In place of calculations or measurements, all entries below give a machine-learned model's estimate of what the named method would yield. Some random noise has been added.

What does surrogate HSE06 give for the neutral complex binding energy of a pair of adjacent defects in SiGe, ordered as zinc blende (the real alloy is random) comprising a single Zr interstitial and a single Ta atom replacing Si? 1.50 eV.
The surrogate HSE06 prediction for the pairing energy (isolated neutral defects minus neutral pair, positive if bound) of a pair of adjacent defects in SiGe comprising O at a site normally held by Ge and In substituting for Ge is 1.4 eV.
Applied to an interstitial Au atom at an interface site in the Nb5Si3 (relaxed from COD 1528784)/SiGe(001) stack (remark: an idealized interface), surrogate r2SCAN gives the interfacial dopant segregation energy as -2.90 eV.
Based on surrogate HSE06, the pair stabilization energy (energy saved by combining two neutral defects into a neutral complex) for the nearest-neighbour configuration of Cd occupying one Si site and In on the Si sublattice in silicon is estimated at 0.9 eV.
[surrogate HSE06] The neutral binding energy (referenced to the two isolated neutral defects, positive if pairing is favoured) for a defect pair in monolayer MoS2 with one S atom adsorbed on the sheet next to the N-on-S substitution is 1.58 eV.
